ML estimates for real and hypothetical materials (not first-principles results).

Task: estimate the ML-r2SCANh result for LaTeO4F [C2/m] (remark: without LO-TO splitting).
Answer: highest Γ-point phonon frequency 879 cm^-1